## LaIn2Sn3Pd20Pt (C2/m, No. 12), V_In⁰, indium chemical potential at its upper limit
ML-r2SCAN results
E_form: 3.15 eV

## Sr2Gd4ScF19 (P-1, No. 2), V_Gd⁰, gadolinium chemical potential at its upper limit
ML-r2SCAN results
E_form: 16.35 eV

## Cu2TeSeS6 (P42/mnm, No. 136), V_S⁰, sulfur chemical potential at its upper limit
ML-r2SCAN results
E_form: 0.46 eV

## CsIn2Ga2Sb3Te2 (Pc, No. 7), V_Te⁰, tellurium chemical potential at its upper limit
ML-r²SCAN+rVV10 results
E_form: 2.36 eV

## RbLu2CuSSe3 (Cmcm, No. 63), V_S⁰, sulfur chemical potential at its upper limit
ML-r²SCAN+rVV10 results
E_form: 4.57 eV

## K5AuP2 (P63/mmc, No. 194), V_Au⁰, gold chemical potential at its upper limit
ML-r²SCAN+rVV10 results
E_form: 1.78 eV

## LuMg3Al3In2Te12 (Pmm2, No. 25), V_In⁰, indium chemical potential at its upper limit
ML-r²SCAN+rVV10 results
E_form: 2.76 eV

## Na9Ag6As5Se15 (Pmm2, No. 25), V_Se⁰, selenium chemical potential at its upper limit
ML-r2SCAN results
E_form: 1.05 eV

## In6Te3S (C2/m), neutral S vacancy, S-rich
ML-r2SCAN results
E_form: 2.03 eV

## Zr9NiTe2O2 (I4/mmm, No. 139), V_O⁰, oxygen chemical potential at its upper limit
ML-r2SCAN results
E_form: 5.90 eV

## C6H8CdCl2Ge2 (P21/m, No. 11), V_Cd⁰, cadmium chemical potential at its upper limit
ML-r²SCAN+rVV10 results
E_form: 2.30 eV

## CoTcO4Cl (P-1, No. 2), V_Tc⁰, technetium chemical potential at its upper limit
ML-r2SCAN results
E_form: 7.78 eV